Calculated results with some random noise added

## wurtzite GaN, Cd(Ga)–Li(Ga) complex
approximate hybrid DFT (HSE06) results
Eb (EF at midgap, > 0 is attractive): -0.74 eV

## HfO₂ (space group Pca2₁, #29), Al(Hf)–V(O) complex
approximate hybrid DFT (HSE06) results
(0/−) defect level above the top of the valence band: 3.99 eV